Estimates, from a fitted model

ML-estimated band gap [eV]:
Li2CdGeSe4 2.2
KBAg2O3 2.7
R-3m NaNdO2 5.1
INSb 1.8
Sc1.5Al0.5O3 6.2
Tl0.1Ar0.9 8.6
Dy(InO2)3 3.2
Er0.2Fe1.8GeO4 2.3
Na2Ga2GeTe6 1.3
Sr5Fe3BrO9 2.2
In1.85Cu0.19Se2.81 1.3
Gd4BrN3O4 2.9
Al1.9Ga0.1GeO6H2 6.3
SmScS3 2.0
PtSeS 0.9
RbNb2VSe10 0.8
P21 Ca(ClO3)2 7.6
Na5Sr3Sn2N5 1.5
HfCl2O 5.2
Gd0.1Sm0.9VO4 3.6
Cs4Al4Si19 1.2
PRhS 1.4
SrGa2GeS6 3.2
InP0.8Sb0.2 0.9